Estimates for ideal, clean interfaces

| Compound | Functional | Remark | Work of interfacial separation [J/m²] |
|---|---|---|---|
| hexagonal Si3N4(10-10) on BaSe3(101) | estimated r2SCAN+rVV10 | - | 1.45 |
| ZrH2(101) on TaN(10-11) [P-62m] | estimated r2SCAN+rVV10 | - | 2.95 |
| Si(100) on AlGaAs2(112) [zincblende (110)] | estimated r2SCAN+rVV10 | - | 1.57 |
| Ni(111) on ZnO(10-10) | estimated r2SCAN+rVV10 | this method failed a lab check: work of separation | 1.8 |